Neither calculated nor measured, every value below is a machine-learned model's estimate of what the named method would find. Some random noise has been added.

In the ML-DFT (r2SCAN) description of Ni(001) in contact with O-terminated PtCoO2(0001) across an interface containing 6.3 atoms of Cl per square nanometre (remark: not checked against measurements), the interfacial work of separation is about 0.09 J m⁻².
The ML-DFT (r2SCAN) work of separation (relaxed separated slabs minus the joined interface, per unit area, with the impurity on its preferred side) for Os(0001) on Pd2Si(11-21) with a sheet density of 1.3e15 N atoms per cm² trapped beneath the film (remark: not checked against measurements) is 2.0 J m⁻².
The short answer is that the ML-r²SCAN+rVV10 work of separation (relaxed separated slabs minus the joined interface, per unit area, with the impurity on its preferred side) for In(101) on La-terminated La2SiO5(010) with 3.2 atoms of F per square nanometre between them (remark: this method failed a lab check: a work of adhesion's change between two substrates) is 1.20 J m⁻².
ML-r²SCAN+rVV10 puts the relaxed separation work for the Ag(001)/HfC(001) interface with 2.8 atoms/nm² of N (remark: this method has passed no lab check, and failed one on pairs that react) at 1.29 J m⁻².
In the case of Ir(111) on rock salt-structured TaN(001) with B at 2.1 atoms per nm² trapped beneath the film (remark: not checked against measurements), the relaxed work of separation from ML-DFT (r2SCAN) is 3.47 J m⁻².
In ML-DFT (r2SCAN), the work of separation after relaxation associated with Na(110) on B-terminated MoB2(0001) with 0.17 ML of Mn between them (remark: not checked against measurements) is 1.67 J m⁻².
This section concerns an overlayer of Pt(001) on IrO2(110) with Cl at 8.0 atoms per nm² at the buried interface (remark: not checked against measurements), whose work of adhesion (energy per area to part the interface into relaxed surfaces, leaving the impurity where the energy is lower) in ML-DFT (r2SCAN) is 0.6 J m⁻².
The relaxed work of separation that ML-DFT (r2SCAN) assigns to Au(001) on NaCl(001) with Cl impurities at 6.5e14 cm⁻² trapped beneath the film (remark: not checked against measurements) is 0.0 J m⁻².
For Ir(111) on Ru-terminated RuSi(111) with 4.6 atoms/nm² of S trapped beneath the film (remark: this method has passed no lab check, and failed one on pairs that react), ML-r²SCAN+rVV10 gives the film-substrate work of separation (including relaxation, with the impurity remaining on the surface where it is more stable) as 1.7 J m⁻².
With exchange and correlation described by ML-r²SCAN+rVV10, the interfacial work of separation (both surfaces relaxed, impurity retained by the one that binds it more strongly) for an interface holding Si at 0.47 monolayer coverage between Ru(0001) and MgO(001) (remark: this method failed a lab check: a work of adhesion's change between two substrates) is 0.9 J m⁻².
